Estimates for ideal, clean interfaces

| formula | theory | remark | result |
|---|---|---|---|
| interface between Sr(001) and NiGe(111) | estimated r2SCAN+rVV10 | this method has passed no lab check, and failed one on pairs that react | ideal work of separation (W_sep) 1.8 J/m^2 |
| interface between Re(0001) and PbF2(111) | estimated r2SCAN+rVV10 | this method failed a lab check: a work of adhesion's change between two substrates | ideal work of separation (W_sep) 0.9 J/m^2 |
| Mg(10-10) on Bi2Se3(0001) | estimated r2SCAN+rVV10 | this method failed a lab check: work of separation | separation work 1.1 J/m^2 |
| Fm-3m Ir(111) on P63/mmc MnSb(10-11) | estimated r2SCAN+rVV10 | - | separation work 3.3 J/m^2 |
| Hf(10-10) on SnO2(101) | estimated r2SCAN+rVV10 | this method failed a lab check: work of separation | separation work 6 J/m^2 |
| WO3(001) on CuCl(100) | estimated r2SCAN+rVV10 | - | separation work 0.9 J/m^2 |
| PtAl(111) on W2C(101) | estimated r2SCAN+rVV10 | - | separation work 4.5 J/m^2 |
| CaF2(110) on LaGaO3(001) | estimated r2SCAN+rVV10 | - | separation work 1.2 J/m^2 |